{"compound": "Hf2PdCuGa4", "space_group": "Amm2", "method": "ML-r2SCAN meta-GGA", "interband ε2 (2 eV)": 22.7}
{"compound": "Sc4TaTeSe2", "space_group": "P2/m", "method": "ML-r2SCAN meta-GGA", "interband ε2 (2 eV)": 12.7}
{"compound": "Y2Ta5TiPC3", "space_group": "Cmcm", "method": "ML-r2SCAN meta-GGA", "interband ε2 (2 eV)": 17.4}
{"compound": "Hf3MnRu4", "space_group": "P4/mmm", "method": "ML-r2SCAN meta-GGA", "interband ε2 (2 eV)": 21.0}